an ML model of a dielectric-dependent hybrid with spin–orbit coupling predicts that the interface of β-(Al0.625Ga0.375)2O3 with β-Al0.75In0.5Ga0.75O3 grown on β-Al0.75Ga1.25O3(010) (remark: this method failed a lab check) has a barrier height for holes going from the first layer to the second layer of -0.17 eV.

an ML model of a dielectric-dependent hybrid with spin–orbit coupling gives the interface of β-(Al0.125Ga0.875)2O3 with β-Ga2O3 grown on β-Al0.75In0.5Ga0.75O3(−201) (remark: this method failed a lab check) a barrier height for holes going from the first layer to the second layer of 0.00 eV.

an ML model of a dielectric-dependent hybrid with spin–orbit coupling gives the interface of β-(In0.25Ga0.75)2O3 with β-Al1.25In0.25Ga0.5O3 grown on β-Al0.5In0.25Ga1.25O3(010) (remark: this method failed a lab check) a barrier height for holes going from the first layer to the second layer of 0.18 eV.

an ML model of a dielectric-dependent hybrid with spin–orbit coupling predicts that the interface of PbSnO3 with La0.5Bi0.5Al0.25Lu0.75O3 grown on PbZr0.75Sn0.25O3(001) (remark: this method failed a lab check) has a barrier height for holes going from the first layer to the second layer of -0.19 eV.

an ML model of a dielectric-dependent hybrid with spin–orbit coupling gives the interface of SrZrO3 with BaZr0.75Ti0.25O3 grown on BaTiO3(001) (remark: this method failed a lab check) a barrier height for holes going from the first layer to the second layer of -0.25 eV.

an ML model of a dielectric-dependent hybrid with spin–orbit coupling predicts that the interface of β-(Al0.75In0.25)2O3 with β-AlGaO3 grown on β-Al0.75In0.5Ga0.75O3(010) (remark: this method failed a lab check) has a barrier height for holes going from the first layer to the second layer of -0.27 eV.

an ML model of a dielectric-dependent hybrid with spin–orbit coupling predicts that NaSbO3/Y0.5Bi0.5Al0.25Sc0.75O3 on KTa0.75Nb0.25O3(001) (remark: this method failed a lab check) has a barrier height for holes going from the first layer to the second layer of -1.51 eV.

an ML model of a dielectric-dependent hybrid with spin–orbit coupling predicts that the interface of BaHf0.75Ti0.25O3 with Ba0.5Pb0.5TiO3 grown on PrScO3(001) (remark: this method failed a lab check) has a barrier height for holes going from the first layer to the second layer of -1.02 eV.